Approximate values from a learned model for real and hypothetical materials (not calculations).

| Compound | Theory | Remark | Separation work [J m-2] |
|---|---|---|---|
| R-3m Al4C3(0001) on Fm-3m BaS(100) | ML-r2SCAN+rVV10 | this method failed a lab check | 0.51 |